Predictions of a model fitted to DFT for materials that may not exist (not first-principles results)

Crystal  Method  Remark  Hole barrier from the first layer into the second [eV]
interface of AlxGa1−xSb (x = 0.8125) with HgxCd1−xSe (x = 0.4375), (110) orientation, at the in-plane lattice constant of InAs  ML-HSE06 + SOC  this method failed a lab check  0.84
interface of Ge with Si1−xGex (x = 0.21875), (001) orientation, at the in-plane lattice constant of Ge  ML-HSE06 + SOC  this method failed a lab check  0.42
interface of InxAl1−xN (x = 0.25) with InxGa1−xN (x = 0.375), (0001) orientation, at the in-plane lattice constant of AlN  ML-HSE06 + SOC  this method failed a lab check  -0.61
interface of Si1−xGex (x = 0.21875) with Si, (001) orientation, at the in-plane lattice constant of Ge  ML-HSE06 + SOC  this method failed a lab check  0.10
interface of Al0.1875Ga0.8125As0.375P0.625 with Ge, (001) orientation, at the in-plane lattice constant of Si0.25Ge0.75  ML-HSE06 + SOC  this method failed a lab check  -0.92
interface of GaSb with Al0.3125Ga0.6875As0.125Sb0.875, (001) orientation, at the in-plane lattice constant of InP  ML-HSE06 + SOC  this method failed a lab check  0.24
interface of Ge1−xSnx (x = 0.03125) with In0.125Al0.375Ga0.5As, (001) orientation, at the in-plane lattice constant of Si  ML-HSE06 + SOC  this method failed a lab check  0.83
interface of InAs with Al0.625Ga0.375As0.75Sb0.25, (001) orientation, at the in-plane lattice constant of GaSb  ML-HSE06 + SOC  this method failed a lab check  -0.16